Approximate values from a learned model for real and hypothetical materials.

HfSn6Se8(0001) surface (space group R-3, rhombohedral) by ML-r2SCAN+rVV10 → ionisation energy 5.07 eV
KSnIO6(10-12) surface (space group P312, trigonal) by ML-DFT (r2SCAN) → surface formation energy 0.72 J/m^2
AlGaAs2 with an amorphous Si0.6Nb0.4O1.6P0.4 overlayer by ML-r2SCAN with hybrid band edges (remark: a learned potential made the glass; this method failed a lab check) → conduction band offset (Si0.6Nb0.4O1.6P0.4 relative to AlGaAs2) 1.04 eV
interface between Cr (110) and YTaO4 (010) (M′-fergusonite type) by ML-r2SCAN+rVV10 with HSE06 band edges → n-type SBH 1.13 eV
Sc2FePtC (space group P4mm) by ML-r2SCAN, quasi-harmonic to first order → r²SCAN orientation-averaged coefficient of linear thermal expansion at 300 K 8.0 10⁻⁶/K
PtBiSb(211) surface (space group P2_13, cubic) by ML-r2SCAN+rVV10 → WF 4.52 eV
Li3Nb2C4O2 (space group R-3) by ML-DFT (r2SCAN) → shear modulus G 85 GPa
Re (0001) on Mg2Sn (111) by ML-r2SCAN+rVV10 with HSE06 band edges (remark: this method failed a lab check) → n-type SBH -0.16 eV
single-layer GeSe supported on Au (110) by ML-r2SCAN+rVV10 with HSE06 band edges (remark: this method failed a lab check) → n-type SBH 0.95 eV
MgAl2S4(0001) surface (space group R-3m, rhombohedral) by ML-r2SCAN+rVV10 → surface formation energy 0.12 J/m^2
Na(110) on MoB(112) (α-MoB structure) by ML-r2SCAN+rVV10 (remark: this method failed a lab check) → ideal work of separation 1.43 J/m^2
Sr8Zn4Nb3SbS20F4 (space group P-1, triclinic) by ML-r2SCAN+rVV10 → ΔH_f -1.90 eV per atom